# Learned estimates of DFT results for possibly hypothetical materials (not simulated directly)

Y2ScN3 in Immm, #71 was studied in ML-hybrid DFT (HSE06), where its predicted energy gap equals 0.98 eV.